Machine-learning estimates, not calculations

zirconium orthosilicate [I4$_{1}$/amd], $\mathrm{C_{Si}}$–$\mathrm{F_{O}}$ by ML-estimated HSE06 → E$_{b}$ for ($\mathrm{C_{Si}}$–$\mathrm{F_{O}}$)′ from $\mathrm{C_{Si}}^{×}$ + $\mathrm{F_{O}}$′ (positive if bound) 1.62 eV
periclase (magnesia), $\mathrm{Ca_{Mg}}$–$\mathrm{Li_{Mg}}$ by ML-estimated HSE06 → E$_{b}$ for ($\mathrm{Ca_{Mg}}$–$\mathrm{Li_{Mg}}$)′ from $\mathrm{Ca_{Mg}}^{×}$ + $\mathrm{Li_{Mg}}$′ (positive if bound) 0.08 eV